Approximate values from a learned model for materials that may not exist (not calculations):

compound	functional	remark	ΔVT [V]
amorphous SiO2/HfO2 with an oxide layer of 50% Ce and 50% Dy	ML-r²SCAN	a learned potential made the glass; this method failed a lab check; the HfO2 is largely crystalline	-0.445
a-SiO2/(Ti,Zr)Ox/a-HfO2 (Ti:Zr = 75:25 in the interlayer)	ML-r²SCAN	a learned potential made the glass; this method failed a lab check; the HfO2 is largely crystalline	-0.066
a-SiO2/(Cs,Rb)Ox/a-HfO2 (Cs:Rb = 75:25 in the interlayer)	ML-r²SCAN	a learned potential made the glass; this method failed a lab check; the HfO2 is largely crystalline	-2.193
amorphous SiO2/HfO2 with an oxide layer of Tl	ML-r²SCAN	a learned potential made the glass; this method failed a lab check; the HfO2 is largely crystalline	-1.157
a-SiO2/a-HfO2 (oxide layer: 50% Be + 50% Ho, 10.9×10¹⁴ cations/cm²)	ML-r²SCAN	a learned potential made the glass; this method failed a lab check; the HfO2 is largely crystalline	-0.183
a-SiO2/(Na,Dy)Ox/a-HfO2 (Na:Dy = 50:50 in the interlayer)	ML-r²SCAN	a learned potential made the glass; this method failed a lab check; the HfO2 is largely crystalline	-1.081
a-SiO2/(Pb,Sm)Ox/a-HfO2 (Pb:Sm = 75:25 in the interlayer)	ML-r²SCAN	a learned potential made the glass; this method failed a lab check; the HfO2 is largely crystalline	-0.814
a-SiO2/(P,W)Ox/a-HfO2 (P:W = 75:25 in the interlayer)	ML-r²SCAN	a learned potential made the glass; this method failed a lab check; the HfO2 is largely crystalline	-0.462
a-SiO2/(B,Mg)Ox/a-HfO2 (B:Mg = 75:25 in the interlayer)	ML-r²SCAN	a learned potential made the glass; this method failed a lab check; the HfO2 is largely crystalline	-0.269
a-SiO2/(Y,Po)Ox/a-HfO2 (Y:Po = 75:25 in the interlayer)	ML-r²SCAN	a learned potential made the glass; this method failed a lab check; the HfO2 is largely crystalline	-0.684
amorphous SiO2/HfO2 with an oxide layer of 50% Nb and 50% Zr	ML-r²SCAN	a learned potential made the glass; this method failed a lab check; the HfO2 is largely crystalline	-0.114
a-SiO2/(Zr,W)Ox/a-HfO2 (Zr:W = 75:25 in the interlayer)	ML-r²SCAN	a learned potential made the glass; this method failed a lab check; the HfO2 is largely crystalline	-0.124
amorphous SiO2/HfO2 with an oxide layer of 50% Rb and 50% Sn, at 3.6×10¹⁴ cations/cm²	ML-r²SCAN	a learned potential made the glass; this method failed a lab check; the HfO2 is largely crystalline	-1.112
a-SiO2/(Ag,Po)Ox/a-HfO2 (Ag:Po = 75:25 in the interlayer)	ML-r²SCAN	a learned potential made the glass; this method failed a lab check; the HfO2 is largely crystalline	-0.921
a-SiO2/(Rb,Ge)Ox/a-HfO2 (Rb:Ge = 50:50 in the interlayer)	ML-r²SCAN	a learned potential made the glass; this method failed a lab check; the HfO2 is largely crystalline	-1.126
a-SiO2/(Cs,Mg)Ox/a-HfO2 (Cs:Mg = 75:25 in the interlayer)	ML-r²SCAN	a learned potential made the glass; this method failed a lab check; the HfO2 is largely crystalline	-1.871